Estimates, from a fitted model

For each compound: ML-estimated heat of formation [eV/atom]; ML-estimated characteristic Debye temperature [K]; ML-estimated volume per atom [Å³]; ML-estimated bulk modulus [GPa]
Nb₀.₉₇V₀.₀₃Mn₂ | -0.15 421 13.6 180
CeSn₅ | -0.39 199 27 57
SeF | -0.97 148 21 11
K₆Ru₂O₇ | -1.56 279 18.1 41
KTa(HO₂)₂ | -2.17 305 12.4 46
Ba3MoNb0.8Ta0.2O8.5 | -2.96 323 15.3 70
K₄CeCl₇ | -2.41 206 32 19
PAu2 | 0.00 170 17.9 100
LiYCo₁₁ | -0.08 381 12.7 140
DySe₂ | -1.73 241 23 80
Cr₁.₂₈Pt₄.₇₂P | -0.41 256 14.6 230
OBrN | 0.08 148 21 9
HfZn | -0.29 276 18.1 110
Rb3PO4 | -2.48 248 18.5 37
Bi₁.₇₅Ir₀.₂₅Mo₃O₁₂ | -1.74 284 14.3 55
Co₄Y₅ | -0.21 236 22 64
LiSc₂TlSe₅ | -1.42 214 24 44
Zn13Te (Fm-3c) | -0.13 289 16.6 72
Ba2PN3 | -1.15 311 17.1 80
Nd₇Se₆Cl₉ | -2.46 249 25 62
La2Si5 | -0.59 388 21 79
TaI₅ | -0.47 99.3 39 11
Cr3Al9Si | -0.19 555 14.5 120
Al₆Co | -0.24 515 15.5 110